RuZn3 deposited on diamond (100) by ML-DFT (r2SCAN) -> interfacial energy γ 4.07 J m-2
ScCu2Ga on InAs(001) by ML-DFT (r2SCAN) -> interfacial energy γ -0.11 J m-2
VZn3 deposited on CdSe (0001) by ML-DFT (r2SCAN) -> interfacial energy γ 0.56 J m-2
HfIr3 deposited on GaP (110) by ML-DFT (r2SCAN) -> interfacial energy γ 0.53 J m-2
VIr3 deposited on Si (111), with interfacial Mo by ML-DFT (r2SCAN) -> interfacial energy γ -0.02 J m-2
ScPd3 on CdS(000-1) by ML-DFT (r2SCAN) -> interfacial energy γ 0.06 J m-2
Mg deposited on Ga2AsP (110) by ML-DFT (r2SCAN) -> interfacial energy γ -0.14 J m-2
LaRu2 deposited on 4H-SiC (000-1) by ML-DFT (r2SCAN) -> interfacial energy γ 0.60 J m-2
ScAs deposited on InAs (110) by ML-DFT (r2SCAN) -> interfacial energy γ 0.73 J m-2
RhGa deposited on BP (110) by ML-DFT (r2SCAN) -> interfacial energy γ 1.65 J m-2
YGa6 on diamond(001) by ML-DFT (r2SCAN) -> interfacial energy γ 3.69 J m-2
TiAl on Ge(111) by ML-DFT (r2SCAN) -> interfacial energy γ 0.33 J m-2